Estimates for ideal, clean interfaces

compound  method  remark  work per unit area to separate the interface into two free surfaces [J m⁻²]
Zr₅Ge₃(10-10)/BaO(100)  ML-r²SCAN+rVV10  this method failed a lab check: work of separation  1.3
TiRe(111)/Ir(110)  ML-r²SCAN+rVV10  -  6.8